Crystal & Space group & Method & Remark & Result \\
\hline
BaMn2VO4(AsO4) & Ibca & ML-hybrid DFT (HSE06) & - & estimated band gap 3.48 eV \\
a-InGaON (21.8 at.% In, 21.8 at.% Ga, 39 at.% O and 17.5 at.% N) & - & ML-r2SCAN with HSE06's shift & a learned potential made the glass; this method failed a lab check & estimated Tauc gap 2.10 eV \\